Rough figures, taken from calculations and perturbed at random

Formula  Space group  System  Functional  Remark  Result
zinc-blende GaAs  -  single Ga atom replacing As immediately neighbouring the As_Ga substitutional defect  approximate HSE06  -  0/-2 level relative to the VBM 0.88 eV
4H-SiC  -  Mg_Si substitution next to a Si atom occupying a C site  approximate HSE06  -  charge-conserving binding energy for Mg_Si(-1) + Si_C(0) → Mg_Si–Si_C(-1) 0.7 eV
α-Al2O3  -  substitutional C on the Al sublattice paired with Zr on the Al site  approximate HSE06  C_Al–Zr_Al(0) has rearranged away from the named sites; C_Al–Zr_Al(-2) has rearranged away from the named sites; the host may rearrange around C_Al–Zr_Al(-2)  0/-2 level relative to the VBM 5.58 eV
MgO  Fm-3m  Ti substituting for Mg beside F in place of one O atom  approximate HSE06  -  fixed-charge binding energy for F_O(+1) + Ti_Mg(+2) → F_O–Ti_Mg(+3) -1.33 eV
HfZrO4  Pc  C on O's site next to C on O's site, an ordered alloy  approximate HSE06  a level of C_O–C_O may be missing  transition level above valence band (+4/+2) 2.17 eV
bcc Ta  -  vacancy-mediated vanadium diffusion on the Ta sublattice  approximate r2SCAN meta-GGA  -  ΔEm for 3D migration 0.65 eV
diamond  -  N on C's site next to interstitial C  approximate HSE06  -  binding energy (attraction positive) for N_C(0) + C_i(-1) → N_C–C_i(-1) 5.96 eV
wurtzite GaN  -  Fe_Ga-Sc_Ga pair  approximate HSE06  -  transition level above valence band (+1/0) -0.24 eV
alpha-quartz SiO2  -  Al on Si's site next to S on O's site  approximate HSE06  -  ε(+1/0) referenced to the valence band edge 1.55 eV
anatase TiO2  -  Mg_Ti-N_O complex  approximate HSE06  -  binding energy (positive if they attract) (between neutral defects) 3.17 eV
2H-MoS2  -  vacancy on the Mo sublattice in the first coordination shell of the O_S substitutional defect  approximate HSE06  -  binding energy of the complex formed via O_S(0) + v_Mo(-2) → O_S–v_Mo(-2) 0.59 eV
hexagonal BN  -  C occupying one B site in the first coordination shell of Mg on the B sublattice  approximate HSE06  -  fixed-charge binding energy for C_B(+1) + Mg_B(0) → C_B–Mg_B(+1) 0.93 eV
HfO2  P21/c  Al migration by the vacancy mechanism, monoclinic, on Hf's site, paired with a vacancy of Hf, charge -5  approximate r2SCAN  The guest and the vacancy have formal charges of one sign, so they may repel, and be kept together only by the definition  hopping barrier for long-range diffusion (along [0 0 1]) 1.59 eV
β-Ga2O3  -  Hf on Ga's site next to Ti on Ga's site  approximate HSE06  -  charge-conserving binding energy for Hf_Ga(+1) + Ti_Ga(0) → Hf_Ga–Ti_Ga(+1) 0.14 eV
Y3Al5O12  Ia-3d  Hf migration by the interstitial mechanism, garnet, charge +2  approximate r2SCAN  -  energy barrier for diffusion (excluding formation) (in all three dimensions) 2.41 eV
YOF  R-3m  interstitial carbon diffusion, rhombohedral, charge +4  approximate r2SCAN  In r2SCAN a form with the displaced host atom further from the guest, or the host further rearranged, lies up to 0.2 eV below the lowest compact form; In r2SCAN the search met a form with two or more host atoms on other elements' sites, 1.8 eV under the path's top  migration energy (within the (0 0 1) plane) 1.37 eV